Machine-learning estimates, not calculations

Formula & Symmetry & Case & Functional & Result \\
\hline
3C-SiC & - & -2 state of vacancy-mediated Mo_C (V_C partner) & surrogate r2SCAN & migration barrier 4.47 eV \\
monoclinic HfO2 & P21/c & Ag on Hf's site next to interstitial Cu & ML-HSE06 & stabilization energy of the pair in Ag_Hf(-1) + Cu_i(+2) → Ag_Hf–Cu_i(+1) 1.29 eV \\